ML-HSE06 + spin-orbit coupling gives cubic Mg3Ba3Se2S4 [F-43m] a hole mass of 1.20 m_e.

ML-r²SCAN gives monoclinic In2AgLiTe4 [Pc] a CBM effective mass of 0.149 m_e.

an ML model of a dielectric-dependent hybrid + spin-orbit coupling predicts that the interface of KNbO3 with BaTi0.75Zr0.25O3 grown on KNbO3(001) (remark: this method failed a lab check) has a valence band discontinuity ΔEv (positive if higher in KNbO3) of 0.08 eV.

an ML model of the study of adsorption in HSE06 (starting from r2SCAN's structures) predicts that the (100) surface of MoC [Fm-3m] has a ΔE_O* (HSE06) of 0.44 eV.

ML-r²SCAN gives tetragonal CaO2Ag [P4mm] a predicted band gap Eg of 0.00 eV.

ML-r2SCAN+U+rVV10 and HSE06 predicts that MnTa2O4·2H2O [C2/c] has a high-frequency dielectric constant ε∞ of 3.97.

ML-r²SCAN gives orthorhombic ZnPd2Ba3 [Pnma] a formation energy from the elements of -0.47 eV per atom.

ML-r²SCAN predicts that rhombohedral Zr3BiC4 [R-3m] has a B0 of 176 GPa.

ML-r²SCAN gives Cu3O2(PO4) [R3] an optical dielectric constant calculated with r2SCAN of 11.3.

ML-r²SCAN predicts that Nb6Cr5Sc [Amm2] has a formation energy from the elements of 0.17 eV per atom.

ML-r²SCAN predicts that hexagonal Ti3La5Br [P63/mcm] has a B0 of 39.4 GPa.

ML-r2SCAN with HSE06 band edges gives a Zr3Au/BAs(110) Schottky contact (remark: this method failed a lab check) an electron barrier height of 1.33 eV.

an ML model of the study of a defect (r2SCAN+rVV10, against HSE06's band edges) gives hydrogen in an interstitial position (H_i) in monoclinic Sn2Zn2AsP3 [C2] (remark: further charges may be stable) a defect formation energy E_f (EF at midgap, most favorable chemical potentials) of 1.56 eV.

ML-r²SCAN predicts that the (31-2) surface of monoclinic Cs2Bi2As2MoO12 [Cc] has a surface energy per unit area of 0.38 J/m².

ML-r²SCAN gives a dilute Ti solute in Nb [Im-3m] a solution energy E_sol (elemental solute reference) of 0.20 eV.

ML-HSE06 + spin-orbit coupling predicts that the interface of Zn0.4375Hg0.5625Se with In0.4375Ga0.5625As0.5625Sb0.4375 grown on InP(001) (remark: this method failed a lab check) has a valence band discontinuity ΔEv (positive if higher in Hg0.5625Zn0.4375Se) of -0.84 eV.